Estimates, from a fitted model

For each compound: ML-estimated heat of formation [eV/atom]; ML-estimated shear modulus G [GPa]; ML-estimated bulk modulus [gigapascals]
Ag3 Zn1: -0.04 27 102
Al2 Cd2 O10 S3: -1.95 27 55
Fe5 Se4: -0.33 29 55
Ag$_{0.75}$Li$_{0.25}$BiS$_{2}$: -0.36 19 48.7
Br1 Ce1 S1: -2.40 24 49.2
Pb4 Zr5: -0.49 54 99
MnZnAu2 (Fm-3m): -0.27 27 120
Cl6 Cu1 Mg2: -1.71 12 21.5
Al4 F13 Rb1: -3.84 44 56
TbCdB5O10: -2.76 69 154
C6 O10 Pb1: -1.17 12 25.7
Ga2Fe3: -0.16 51 121
Gd1 Na2 O3: -2.55 42 77
Ru1 S4: -0.40 28 38.4
Ga1 In1 Mn3 (Pm$\bar{3}$m): -0.10 52 89
H1 S1 (P4$_{2}$/mmc): -0.11 5.0 7.9